Estimated by a model fitted to DFT

surrogate DFT (r2SCAN) run on O3Y2 [Ia-3, No. 206], S_i migration, bixbyite, charge state -2 finished: migration barrier = 1.66 eV
ML-estimated DFT (r2SCAN) run on O2Zr [P21/c, No. 14], B_i migration, monoclinic, charge state +1 finished: migration barrier = 1.19 eV
ML-estimated DFT (r2SCAN) run on SiC [F-43m], Ca migration by the interstitial mechanism, 3C, charge +2 finished: migration barrier = 2.21 eV